# Machine-learning estimates for possibly hypothetical materials (not first-principles results)

Calculations on the Pb0.5Sr0.5SnO3/PbTiO3 heterojunction on PbSnO3(001) with an ML model of a dielectric-dependent hybrid with spin–orbit coupling (remark: this method failed a lab check) yield an electron barrier from Sr0.5Pb0.5SnO3 into PbTiO3 of -0.34 eV. With ML-DFT (r2SCAN), we obtain for a-Se0.43Si0.33Al0.24 (remark: a learned potential made the glass) a zero-frequency dielectric constant of 9.7. With ML-HSE06 with spin–orbit coupling, we obtain for ZnS0.875Te0.125/In0.1875Ga0.8125As0.625P0.375 on GaP(001) (remark: this method failed a lab check) an electron barrier from ZnS0.875Te0.125 into In0.1875Ga0.8125As0.625P0.375 of -0.10 eV. With ML-DFT (r2SCAN), we obtain for Al3FeGe2W3(010) surface in C2 a surface energy σ of 2.02 J/m^2.